Learned estimates of DFT results for known or invented materials

We ran ML-r2SCAN+U on Na2Mn(GeO4)2·2H2O(010) surface (space group P-1) (from the bulk band edges) and found that its VBM depth below vacuum is 6.24 eV. We ran ML-r2SCAN on Hf3Ni4Sb2As2(110) surface (space group I-42m) (from the bulk band edges) and found that its VBM depth below vacuum is 4.51 eV. We ran ML-r2SCAN on LiAgAt2(110) surface (space group P-421m) (from the bulk band edges) and found that its VBM depth below vacuum is 5.69 eV. We ran ML-r2SCAN+rVV10 on the (010) surface of VCrTe3O10 (space group Cc) (from the bulk band edges) and found that its VBM depth below vacuum is 6.27 eV. We ran ML-HSE06 on Sr4Zr3O10(001) surface (space group I4/mmm) (from the bulk band edges) and found that its VBM depth below vacuum is 5.30 eV. When BaHgF4(011) surface (space group C2/c) (from the bulk band edges) is calculated with ML-HSE06, the VBM depth below vacuum is 8.07 eV. We ran ML-HSE06 on AgZnCuF6(011) surface (space group C2/c) (from the bulk band edges) and found that its VBM depth below vacuum is 8.78 eV. When CaAg2O2(001) surface (space group I41/amd) (from the bulk band edges) is calculated with ML-HSE06, the VBM depth below vacuum is 5.00 eV. We ran ML-r2SCAN on CsZnF3(10-10) surface (space group P63/mmc) (from the bulk band edges) and found that its VBM depth below vacuum is 6.36 eV. We ran ML-r2SCAN on ordered Ba0.5Sr0.5Ca2V2O8(100) surface (space group C2) (from the bulk band edges) and found that its VBM depth below vacuum is 6.51 eV. When the (010) surface of SrNb2O6 (space group Pbam) (from the bulk band edges) is calculated with ML-HSE06, the VBM depth below vacuum is 6.88 eV. We ran ML-HSE06 on the (010) surface of CaRbF3 (space group Pnma) (from the bulk band edges) and found that its VBM depth below vacuum is 8.55 eV. When Ca3In2P4(10-1) surface (space group C2/c) (from the bulk band edges) is calculated with ML-r2SCAN, the VBM depth below vacuum is 3.97 eV. When ScO2(100) surface (space group C2/c) (from the bulk band edges) is calculated with ML-r2SCAN, the VBM depth below vacuum is 6.70 eV. We ran ML-HSE06 on TaSe4(10-1) surface (space group C2/c) (from the bulk band edges) and found that its VBM depth below vacuum is 4.90 eV. We ran ML-r2SCAN on CuSnF6(111) surface (space group P-1) (from the bulk band edges) and found that its VBM depth below vacuum is 8.15 eV.